Surrogate-model predictions

We ran surrogate HSE06 on a Zr atom occupying a Si site beside an In atom occupying a Si site in β-Si3N4 and found that its stabilization energy of the pair in In_Si(-1) + Zr_Si(-1) → In_Si–Zr_Si(-2) is -0.54 eV.